formula; functional; remark; hole barrier from the first layer into the second [eV]
junction between GaAs0.25Sb0.75 and InP on a (001) InP substrate; ML-HSE06 with spin–orbit coupling; this method failed a lab check; 1.06
junction between Si0.46875Ge0.53125 and Ge0.96875Sn0.03125 on a (001) GaAs substrate; ML-HSE06 with spin–orbit coupling; this method failed a lab check; -0.41